Machine-learning estimates, not calculations

| Formula | Space group | System | Method | Remark | Result |
|---|---|---|---|---|---|
| In0.5Ga0.5As, with In and Ga in alternate (001) planes (the real alloy is mostly random) | - | nearest-neighbour pair of Y substituting for Ga and Zn on the Ga sublattice | ML-estimated HSE06 | - | binding energy of the -1 complex 0 eV |
| SiO2 | P3221 | interstitially diffusing Pd, q = +2, α-quartz | ML-estimated r2SCAN | - | migration barrier 0.58 eV |
| germanium | - | C_i defect immediately neighbouring N at an interstitial site | ML-estimated HSE06 | - | complex binding energy for total charge +1 2.38 eV |
| HfZrO4 | Pc | Ba on Hf's site next to W on Hf's site, an ordered alloy | ML-predicted HSE06 | shallow levels aren't counted | energy of the +3/+2 transition above the valence band top 0.41 eV |
| monoclinic HfO2 | P21/c | Cr interstitial next to interstitial Ni | ML-predicted HSE06 | - | complex binding energy for total charge +5 -1.11 eV |
| hafnon, HfSiO4 | - | Y on Si's site next to interstitial H | ML-predicted HSE06 | - | binding energy for Y_Si(+1) + H_i(+1) → Y_Si–H_i(+2) 0.42 eV |
| zircon, ZrSiO4 | - | substitutional Ga on the Zr site with N at an interstitial site as its nearest neighbour | ML-predicted HSE06 | shallow levels aren't counted | +2/+1 ionization level above the VBM 1.52 eV |
| bixbyite In2O3 | - | Cu interstitial immediately neighbouring Zr at a site normally held by In | surrogate HSE06 | - | binding energy for all-neutral constituents -0.23 eV |
| SnO2 | - | Co on interstitial sites with charge +1, rutile | ML-estimated r2SCAN | - | diffusion barrier 0.45 eV |
| wurtzite AlN | - | In-on-Al substitution in the first coordination shell of the Ti-on-Al substitution | estimated HSE06 | shallow levels aren't counted | energy of the +1/0 transition below the conduction band bottom 2.04 eV |
| h-BN | P63/mmc | one Ti atom in place of a host B atom next to Be substituting for B | ML-estimated HSE06 | - | energy gain upon Be_B(-1) + Ti_B(-1) → Be_B–Ti_B(-2) -0.5 eV |
| monoclinic ZrO2 | - | nearest-neighbor pair of substitutional W on the Zr sublattice and Mg on the Zr site | ML-estimated HSE06 | shallow levels aren't counted | E(-1/-2) − E_VBM 3.98 eV |